Machine-learning estimates, not calculations

1. R32 Ni3S2(21-31) on P63/mmc Re(0001): surrogate r2SCAN+rVV10 ideal work of separation 2.6 J m⁻²
2. PtIn2(111)/CuAlS2(110) stack: surrogate r2SCAN+rVV10 (remark: this method failed a lab check: work of separation) ideal work of separation 0.8 J m⁻²
3. P-6m2 MoC(11-20) on P4/mmm BaNb4O6(001): surrogate r2SCAN+rVV10 ideal work of separation 1.9 J m⁻²
4. TbMg(110)/K2Se(111) stack: surrogate r2SCAN+rVV10 (remark: this method failed a lab check: work of separation) ideal work of separation 0.3 J m⁻²